Task: estimate the ML-DFT-HSE06 result for a Sr_Ag center in cubic NbAg₃S₄ (P-43m, #215) (remark: further charges may be stable).
Answer: (+1/0) thermodynamic transition level above the valence band edge 1.71 eV

Task: estimate the ML-DFT-HSE06 result for Co on Ga's site in Ga2SiS (I-42d) (remark: further charges may be stable).
Answer: (+1/0) thermodynamic transition level above the valence band edge 0.03 eV

Q: What does ML-r²SCAN with HSE06 band edges give for a Pᵢ center in cubic KRb₂P (F-43m, #216) (remark: further charges may be stable)?
A: The (+1/0) thermodynamic transition level above the valence band edge is 0.64 eV.

Q: What does ML-DD-RSH-CAM give for an In_Cd center in monoclinic CdCu₂GeTe₂S₂ (C2, #5) (remark: further charges may be stable)?
A: The (+1/0) thermodynamic transition level above the valence band edge is 1.23 eV.

Q: What does ML-r²SCAN+rVV10 with HSE06 band edges give for an Al_Be center in monoclinic SnBeSbP (Cc, #9) (remark: further charges may be stable)?
A: The (+1/0) thermodynamic transition level above the valence band edge is 0.88 eV.

Task: estimate the ML-r²SCAN with HSE06 band edges result for an Alᵢ center in trigonal Al₃AsP₂O₁₂ (P3₂21, #154) (remark: further charges may be stable).
Answer: (+1/0) thermodynamic transition level above the valence band edge 4.39 eV

Task: estimate the ML-DD-RSH-CAM result for a K_S center in monoclinic K₂CuMn₂S₄H (Cm, #8) (remark: further charges may be stable).
Answer: (+1/0) thermodynamic transition level above the valence band edge 2.61 eV

Task: estimate the ML-r²SCAN+rVV10 with HSE06 band edges result for a F_Te center in monoclinic Cs₂TeO₃ (cesium tellurite) (P2₁/c, #14) (remark: further charges may be stable).
Answer: (+1/0) thermodynamic transition level above the valence band edge 1.76 eV